Machine-learning estimates, not calculations

With estimated DFT-HSE06, we obtain for C on O's site next to Fe on Al's site in alpha-Al2O3 in R-3c (remark: shallow levels aren't counted) a transition level above valence band (0/-1) of 3.67 eV. Calculations on Fe_{Zn}–V_{Zn} in cubic ZnTe with estimated DFT-HSE06 yield a binding energy (positive if they attract) (Fermi level at mid-gap) of 0.03 eV. With ML-predicted DFT-HSE06, we obtain for Be_{In}–Sc_{In} in cubic In₂O₃ a binding energy (positive if they attract) (Be_In(-1) + Sc_In(0) → Be_In–Sc_In(-1)) of 0.08 eV. Calculations on B_{Ga}–V_{As} in CuAu-I ordered InGaAs₂ (an ordered alloy) with ML-predicted DFT-HSE06 yield a binding energy (positive if they attract) (between neutral defects) of -0.12 eV. Calculations on vanadium (V, which isn't a vacancy) on Si's site next to interstitial H in 3C-SiC in F-43m with ML-DFT-HSE06 yield a binding energy (positive if they attract) (vanadium_Si(+1) + H_i(+1) → vanadium_Si–H_i(+2)) of 0.37 eV. Calculations on S_{O}–Ta_{Hf} in HfO₂ in Pca2₁, orthorhombic with ML-predicted DFT-HSE06 (remark: shallow levels aren't counted) yield a transition level above valence band (-2/-3) of 5.24 eV. With ML-predicted DFT-HSE06, we obtain for C_{O}–Cuᵢ in MgO in Fm3̄m, cubic (remark: shallow levels aren't counted) a transition level above valence band (+4/+3) of 1.28 eV. With ML-DFT-HSE06, we obtain for B_{Si}–Ni_{Si} in hafnon (HfSiO₄) a binding energy (positive if they attract) (B_Si(-1) + Ni_Si(-2) → B_Si–Ni_Si(-3)) of -0.39 eV. Calculations on Al_{Ga}–Coᵢ in wurtzite GaN in P6₃mc, hexagonal with ML-estimated DFT-HSE06 (remark: shallow levels aren't counted) yield a transition level above valence band (+2/+1) of 1.34 eV. Calculations on Sc migration by the vacancy mechanism in Ag in Fm-3m (fcc, on Ag's site, paired with a vacancy of Ag) with ML-estimated DFT-r2SCAN yield a migration barrier of 0.64 eV. With estimated DFT-HSE06, we obtain for Hf on Al's site next to Sr on Al's site in wurtzite AlN in P63mc a binding energy (positive if they attract) (Hf_Al(0) + Sr_Al(-1) → Hf_Al–Sr_Al(-1)) of 0.26 eV. With ML-predicted DFT-HSE06, we obtain for Mn_{Zr}–V_{O} in HfZrO₄ in Pc, monoclinic (an ordered alloy) (remark: shallow levels aren't counted) a transition level above valence band (-2/-3) of 4.66 eV. Calculations on Pd_{Si}–Sn_{Si} in zinc-blende SiGe (an ordered alloy) with surrogate DFT-HSE06 (remark: shallow levels aren't counted) yield a transition level below conduction band (0/-1) of 0.58 eV. With ML-estimated DFT-HSE06, we obtain for F on N's site next to interstitial Li in h-BN in P63/mmc (remark: shallow levels aren't counted) a transition level below conduction band (+3/+2) of 4.28 eV. With ML-DFT-r2SCAN, we obtain for the chlorine–vacancy pair moving on the oxygen sublattice in bixbyite Y₂O₃ (q = +1) a migration barrier of 2.79 eV. Calculations on W_{Ga}–Feᵢ in zinc-blende GaAs with estimated DFT-HSE06 yield a binding energy (positive if they attract) (W_Ga(+1) + Fe_i(0) → W_Ga–Fe_i(+1)) of 0.37 eV.